{"compound": "CoO7Se2Sr2", "space_group": "P-42_1m", "system": "(100) surface plane, from the bulk band edges", "method": "ML-r²SCAN+U", "ionization potential [eV]": 6.24}
{"compound": "AlCdInO4", "space_group": "Cmcm", "system": "(041) surface plane, from the bulk band edges", "method": "ML-HSE", "ionization potential [eV]": 7.09}
{"compound": "Ac(CN2)F", "space_group": "Cmcm", "system": "(130) surface, from the bulk band edges", "method": "ML-r²SCAN", "ionization potential [eV]": 5.05}
{"compound": "Li2SiTe3", "space_group": "Cmc2_1", "system": "(010) surface plane, from the bulk band edges", "method": "ML-HSE", "ionization potential [eV]": 5.70}
{"compound": "Cu2O3V", "space_group": "P-62c", "system": "(0001) surface plane, from the bulk band edges", "method": "ML-HSE", "ionization potential [eV]": 5.74}
{"compound": "CaCdTe2", "space_group": "Pmn2_1", "system": "(110) surface plane, from the bulk band edges", "method": "ML-r²SCAN+rVV10", "ionization potential [eV]": 5.56}
{"compound": "LiTmP4O12", "space_group": "C2/c", "system": "(20-1) surface, from the bulk band edges", "method": "ML-r²SCAN+U", "remark": "4f levels left out", "ionization potential [eV]": 9.65}
{"compound": "Ga2MoO6", "space_group": "C2/m", "system": "(001) surface plane, from the bulk band edges", "method": "ML-HSE", "ionization potential [eV]": 8.87}
{"compound": "CaS4Sn2Sr", "space_group": "P2/m", "system": "(001) surface plane, from the bulk band edges", "method": "ML-HSE", "ionization potential [eV]": 4.37}
{"compound": "FeMgOSe", "space_group": "Pnma", "system": "(001) surface plane, from the bulk band edges", "method": "ML-HSE", "ionization potential [eV]": 5.12}
{"compound": "CaO4Sn2", "space_group": "Imma", "system": "(110) surface plane, from the bulk band edges", "method": "ML-r²SCAN", "ionization potential [eV]": 4.21}
{"compound": "Tc2O7", "space_group": "Pbca", "system": "(101) surface, from the bulk band edges", "method": "ML-r²SCAN", "ionization potential [eV]": 8.96}